Surrogate-model predictions for possibly hypothetical materials (not calculations)

When triclinic C13H17N3O in P1 is calculated with ML-r2SCAN+rVV10, the formation energy from the elements is -0.11 eV atom⁻¹.
We ran ML-DFT-r2SCAN on the (10-11) facet of hexagonal Li2Ir in P6/mmm and found that its specific surface energy is 1.06 J/m2.
When Pt/Ce site exchange in hexagonal CePt5 in P6/mmm (charge: 0) is calculated with ML-DFT-r2SCAN, the formation energy of a pair of neighbouring anti-site defects is 4.49 eV.
We ran ML-DFT-r2SCAN on crystalline IrRuC2/a-Al2O3 (remark: a learned potential made the glass; this method failed a lab check) and found that its effective work function (EWF) is 4.61 eV.
We ran ML-DFT-HSE06 on N on Ti's site in RbTi2N3 in Cmc21 (remark: further charges may be stable) and found that its (+1/0) CTL above the VBM is 1.25 eV.
We ran ML-DFT-r2SCAN on the (10-14) facet of NASICON Nb2(PO4)3 and found that its vacuum work function is 5.27 eV.
We ran ML-r2SCAN+rVV10 on the tetragonal NbAs(101)/cubic TiN(100) interface (remark: this method failed a lab check) and found that its work of separation (WoS) is 1.75 J/m2.
We ran ML-r2SCAN+rVV10 with HSE06 band edges on C replacing As in orthorhombic In4As3P in Pmm2 (Δμ at the growth limit of lowest defect ΔH_f) (remark: further charges may be stable) and found that its ΔH_f (E_F = E_VBM + E_g/2) is 2.55 eV.
When Ti2GaCu3HgMo in P4/mmm is calculated with ML-DFT-r2SCAN, the predicted bandgap is 0.00 eV.
When monoclinic Mg3In6Ge2Te12S4 in Cc is calculated with ML-DFT-r2SCAN, the direction-averaged coefficient of linear thermal expansion (CLTE) at 300 K is 9.0 10⁻⁶/K.
When cubic Gd3FeO in Pm-3m is calculated with ML-r2SCAN, quasi-harmonic to first order, the r²SCAN orientation-averaged coefficient of linear thermal expansion at 300 K is 11.7 10⁻⁶/K.
We ran ML-DFT-r2SCAN on a VNi2/InAlP2(110) stack and found that its interfacial energy γ is 0.55 J/m2.